Estimated by a model fitted to DFT

We ran ML-HSE on vanadium migration by the interstitial mechanism in Ge (space group Fd-3m) (diamond-cubic, charge 0) and found that its migration barrier is 0.95 eV.